ML-r²SCAN with HSE06's shift predicts that 39.9P2O5·60.1TiO2 glass (remark: a learned potential made the glass; this method failed a lab check) has an estimated Tauc optical gap of 4.21 eV.

ML-r²SCAN+rVV10 gives LiLa3Ga10 intermetallic [Pmmm] a formation energy per atom of -0.65 eV/atom.

ML-DFT (r2SCAN) gives an isolated Sn solute atom in body-centered cubic Ru an enthalpy of dissolution of the solute from its elemental form of 0.36 eV.

ML-DD-r²SCANH with spin-orbit coupling gives Na2SiSeO6 [R3] an estimated Eg of 6.97 eV.

ML-r²SCAN+U predicts that the (100) surface of InFeCo2F9 [Cmmm] has a surface energy per unit area of 0.59 J/m^2.

ML-r²SCAN+rVV10 predicts that monolayer SnO on Au(110) has an ideal work of separation (unrelaxed) of 1.25 J/m^2.

ML-DFT (r2SCAN) gives a (311)-oriented surface of LaInCu4Ni14Rh4 [Fm-3m] a surface energy per unit area of 1.90 J/m^2.

ML-hybrid DFT (HSE06) predicts that AgGa5S8 [P-4] has an estimated Eg of 2.43 eV.

ML-hybrid DFT (HSE06) predicts that a nitrogen dopant on an oxygen site (N_O) in bismuth magnesium oxide (Bi2MgO5) [Pbca] (remark: further charges may be stable) has a (+/0) thermodynamic transition level above the valence band edge of 1.02 eV.

ML-r²SCAN with HSE06 band edges predicts that a magnesium dopant on a potassium site (Mg_K) in potassium tantalum niobium oxide (K8TaNb7O24) [R3] (growth conditions most conducive to defect formation) (remark: further charges may be stable) has an E_form (EF at midgap) of -0.29 eV.

ML-r²SCAN with HSE06's shift predicts that Ga33In15Ge12Se40 glass (remark: a learned potential made the glass; this method failed a lab check) has an estimated Tauc optical gap of 0.80 eV.

ML-r²SCAN+rVV10 predicts that amorphous Co49Zr20Ge17Al14 oxide (remark: a learned potential made the glass) has an elastic modulus (E) of 108 GPa.

ML-hybrid DFT (HSE06) predicts that Sr2SnO4 [P42/ncm] has an estimated Eg of 4.58 eV.

ML-r²SCAN+rVV10 with HSE06 band edges gives ML PtS2 contacted by 1T-TaS2 (remark: this method failed a lab check) an n-type barrier height of 0.96 eV.

ML-r²SCAN+rVV10 predicts that Sb (0001) on a rock salt-type NaCl (001) substrate (remark: this method failed a lab check) has an interface separation energy of 0.20 J/m^2.

ML-r²SCAN+D4 predicts that Sn2Sb2Se2S [R-3m] has a bulk modulus K of 32.9 GPa.

ML-DFT (r2SCAN) gives Ca2ZrRh2 intermetallic [P4/mmm] a shear modulus of elasticity of 28.8 GPa.

ML-DFT (r2SCAN) gives a (001)-oriented surface of silver chromium hafnium selenide (AgCrHfSe4) [Imma] an ionisation energy of 5.57 eV.

ML-hybrid DFT (HSE06) gives Sm2OSeF2 [P63/m] (remark: 4f levels left out) an estimated Eg of 3.84 eV.

ML-r²SCAN+rVV10 predicts that Pb7Sb2F20 [I-42m] has an estimated Eg of 4.77 eV.

ML-DFT (r2SCAN) predicts that 44.9La2O3·29SrO·26.1SiO2 glass (remark: a learned potential made the glass) has an estimated energy gap including band tails of 3.91 eV.

ML-r²SCAN with HSE06 band edges gives a sulfur dopant on a chlorine site (S_Cl) in Hg2P3Cl [C2/c] (growth conditions most conducive to defect formation) (remark: further charges may be stable) an E_form (EF at midgap) of 0.68 eV.

ML-r²SCAN+rVV10 with HSE06 band edges gives P4/mmm MnAl (001) on Fd-3m ZnAl2O4 (100) (remark: this method failed a lab check) an n-type barrier height of 2.22 eV.

ML-r²SCAN+rVV10 predicts that P63/mmc Hf(0001) on Cmcm KCuO2(010) (remark: this method failed a lab check) has a work of separation per unit area of 1.97 J/m^2.

ML-r²SCAN with HSE06 band edges gives Cu vacancy in Sb3CuSnS7 [P63] (in the growth that favours it most) (remark: further charges may be stable) an E_form (EF at midgap) of 0.39 eV.

ML-r²SCAN+rVV10 predicts that P6/mmm TaB2 (0001)/C2/m HgCdO2 (11-1) (remark: this method failed a lab check) has a work of separation per unit area of 4.30 J/m^2.

ML-DFT (r2SCAN) predicts that 50.3SiO2·22.7Al2O3·14.7SrO·12.3TiO2 glass (remark: a learned potential made the glass) has an E_form of -3.09 eV/atom.

ML-r²SCAN+U+rVV10 predicts that MgV3W3O15 [I4/mmm] has an average linear thermal expansion coefficient at 300 K of 5.1 10⁻⁶/K.

ML-r²SCAN with HSE06 band edges gives CrB on N-terminated diamond(110) (remark: this method failed a lab check) an n-type barrier height of 2.50 eV.

ML-r²SCAN+rVV10 with HSE06 band edges gives P42/mnm RuO2 (100) on Ia-3 Gd2O3 (110) (remark: this method failed a lab check; 4f levels left out) an n-type barrier height of 3.08 eV.

ML-DFT (r2SCAN) gives the (111) surface of La8ScCo10Ni16 [Pmmm] a work function φ of 3.06 eV.

ML-r²SCAN+rVV10 gives LaMg3CuNiCl13 [Pc] a conduction-band effective mass of 14.3 mₑ.